# Properties predicted by machine learning

[ML-r2SCAN+rVV10] Bi7As3 (R3m): interband ε2 (2 eV) = 46.3
[ML-DFT-r2SCAN] BaNi3GeGa (No. 63): interband ε2 (2 eV) = 13.9
[ML-DFT-r2SCAN] RaMnGe (No. 62): interband ε2 (2 eV) = 15.0
[ML-DFT-r2SCAN] Ti5MoIn2 (No. 139): interband ε2 (2 eV) = 24.9
[ML-DFT-r2SCAN] NiIr8Pt4Au3 (No. 216): interband ε2 (2 eV) = 26.8
[ML-DFT-r2SCAN] SbAu2Si (No. 63): interband ε2 (2 eV) = 23.2
[ML-DFT-r2SCAN] Cu3Au5 (No. 123): interband ε2 (2 eV) = 6.03
[ML-DFT-r2SCAN] Sc6BiP2O3 (No. 12): interband ε2 (2 eV) = 8.7
[ML-DFT-r2SCAN] GaSi4Pt5Au4 (No. 115): interband ε2 (2 eV) = 17.6
[ML-DFT-r2SCAN] Ca2Si2Ge2OsRu (No. 156): interband ε2 (2 eV) = 14.5
[ML-DFT-r2SCAN] La3Ga3Co8Sn2 (No. 51): interband ε2 (2 eV) = 18.8
[ML-DFT-r2SCAN] La3W2CuIn3 (No. 189): interband ε2 (2 eV) = 24.3
[ML-r2SCAN+rVV10] Ti6Cr3Te23Pd4 (Pm): interband ε2 (2 eV) = 13.3
[ML-DFT-r2SCAN] Mg4W2Au2N5 (No. 38): interband ε2 (2 eV) = 8.4
[ML-DFT-r2SCAN] MgScIr4 (No. 216): interband ε2 (2 eV) = 40.8
[ML-DFT-r2SCAN] Ca2Au4CuRh3 (No. 115): interband ε2 (2 eV) = 18.5
[ML-DFT-r2SCAN] LaRhIr2Ga4 (No. 166): interband ε2 (2 eV) = 17.3
[ML-DFT-r2SCAN] Hf4NbIn2N5 (No. 10): interband ε2 (2 eV) = 15.7
[ML-DFT-r2SCAN] MgRuZn2 (No. 63): interband ε2 (2 eV) = 17.7
[ML-DFT-r2SCAN] MgIn4Bi (P-6m2): interband ε2 (2 eV) = 20.9
[ML-DFT-r2SCAN] Be2ScS3 (P-3m1): interband ε2 (2 eV) = 1.00
[ML-DFT-r2SCAN] YRuPd (No. 74): interband ε2 (2 eV) = 27.3
[ML-DFT-r2SCAN] La2Au2Al (No. 12): interband ε2 (2 eV) = 15.3
[ML-DFT-r2SCAN] Ba2PtAuZn (P21/m): interband ε2 (2 eV) = 10.7